formula; space group; system; functional; result
cubic LaAlO3 (110) deposited on tetragonal SrZnF4 (001); -; -; ML-r²SCAN+rVV10; minimum atom–atom distance between film and substrate 1.96 angstrom
K2Ni3F8; Imma; -; ML-r²SCAN; hole density-of-states effective mass 9.2 m₀
Sr3WO6 (tristrontium tungstate); P21/c; -; ML-r²SCAN; density-of-states mass of conduction electrons 1.32 m₀
Cd3TeS2; Fdd2; -; ML-r²SCAN+rVV10 and r²SCAN; maximum piezoelectric strain constant in shear 10.7 pC/N
Ta8Cr2Co; C2/m; -; ML-r²SCAN; resistivity × MFP, worst axis 17.6 ×10⁻¹⁶ Ω m²
K2UO4 (potassium monouranate); I4/mmm; -; ML-r²SCAN; elastic constant C12 39 GPa
HfYS4; P2/m; -; ML-r²SCAN+rVV10; vibrational contribution to the free energy at 1000 K -359 meV per atom
Ca3MgAl2; P4/mmm; -; ML-r²SCAN; real dielectric function ε1(633 nm) -7.3
V2W4Mo3; P-3m1; -; ML-r²SCAN; magnetization M 0.000 μ_B/atom
Cu6Te2Pb3W4Br6O18; P-1; -; ML-r²SCAN; splitting between the top valence band and the next same-spin band 0.012 eV
Sr2AlAg4Si3; P-4m2; -; ML-r²SCAN; absorptive part of the interband relative permittivity at 5 eV 5.58
C16H11ClSSe; P-1; -; ML-r²SCAN+SOC; conduction-band spin splitting 0.0 meV
K4Rb2Pu3O9; P63/m; -; ML-r²SCAN shifted to the HSE06 gap; real part of the refractive index at 589 nm with the electric field perpendicular to c 1.97
HoPtSn; Pnma; -; ML-r²SCAN; elastic constant C11 178 GPa
ZrZn7Bi2S12; P63/m; -; ML-r²SCAN+rVV10; predicted minimum direct band gap 1.70 eV
Ca2TeWO7; P-1; 300 K; ML-r²SCAN; wavenumber below which vibrational modes carry 90% of the heat current 188 1/cm